## Na3Ce2YS6 (sodium cerium yttrium sulfide) (C2/m)
ML-r2SCAN results
optical permittivity ε_opt: 4.7

## ZnMnGa4Se8 (zinc manganese gallium selenide) (P-4), (111)-oriented surface
ML-r²SCAN+rVV10 results
E_surf: 0.7 J/m2